{"formula": "SnS2 (0001) [P-3m1]/CaF2 (110) [Fm-3m] interface", "xc": "ML-r2SCAN+rVV10", "remark": "this method failed a lab check", "ideal work of separation [J m-2]": 0.26}
{"formula": "Bi (0001) [R-3m]/ZnGeAs2 (110) [I-42d] interface", "xc": "ML-r2SCAN+rVV10", "remark": "this method failed a lab check", "ideal work of separation [J m-2]": 0.44}
{"formula": "SrHfO3 (010) [Pnma]/V2MoO8 (010) [Cmm2] interface", "xc": "ML-r2SCAN+rVV10", "remark": "this method failed a lab check", "ideal work of separation [J m-2]": 1.87}
{"formula": "CdS (10-10) [P63mc]/HfZrO4 (001) [P21] [ferroelectric hafnia (100)] interface", "xc": "ML-r2SCAN+rVV10", "remark": "this method failed a lab check", "ideal work of separation [J m-2]": 0.64}
{"formula": "V3S (110) [I-42m]/CuGaO2 (01-12) [R-3m] interface", "xc": "ML-r2SCAN+rVV10", "remark": "this method failed a lab check", "ideal work of separation [J m-2]": 1.98}
{"formula": "P21/m Ir4Si5(001) on R-3m PdCoO2(01-12)", "xc": "ML-r2SCAN+rVV10", "remark": "this method failed a lab check", "ideal work of separation [J m-2]": 2.72}
{"formula": "Pt2B (0001) [P63/mmc]/GaTe (20-1) [C2/m] interface", "xc": "ML-r2SCAN+rVV10", "remark": "this method failed a lab check", "ideal work of separation [J m-2]": 1.08}
{"formula": "InGaSb2 (100) [P-4m2] [zincblende (110)]/Bi12SiO20 (110) [I23] interface", "xc": "ML-r2SCAN+rVV10", "remark": "this method failed a lab check", "ideal work of separation [J m-2]": 0.54}